Surrogate-model predictions for possibly hypothetical materials:

- Ir1 Rh6 Sc1 (Fm-3m): ML-r2SCAN meta-GGA bulk modulus B 257 GPa